Estimates from a network trained on simulations for possibly hypothetical materials (not first-principles results)

Calculations on YFe₆Ga₆ (010) (No. 71) with an ML model of the study of adsorption in HSE06 (starting from r²SCAN+rVV10's structures) yield an adsorption energy of O by HSE06 of -0.9 eV.

Calculations on BaYNb (010) (No. 63) with ML-RPBE yield an adsorption energy of H by RPBE of -0.5 eV.

With an ML model of the study of adsorption in HSE06+D4 (starting from r²SCAN's structures), we obtain for CaTiPt (0001) (No. 194) an adsorption energy of H by HSE06+D4 of -0.8 eV.

With ML-DFT (r2SCAN), we obtain for triiron silicide (101̄0) (No. 194) an adsorption energy of S by r2SCAN of -1.9 eV.

Calculations on titanium tin carbide (0001) (No. 194) with ML-RPBE yield an adsorption energy of N by RPBE of -2.5 eV.

With ML-RPBE, we obtain for Mg₃Ag₄Pd₂₄O₄₂ (111) (No. 225) an adsorption energy of N by RPBE of 1.4 eV.

With an ML model of the study of adsorption in HSE06 (starting from r²SCAN's structures), we obtain for YW₃Ga₂ (303̄1) (No. 191) an adsorption energy of H by HSE06 of -1.2 eV.

With ML-RPBE, we obtain for hafnium oxide (101) (No. 141) an adsorption energy of OH by RPBE of 2.0 eV.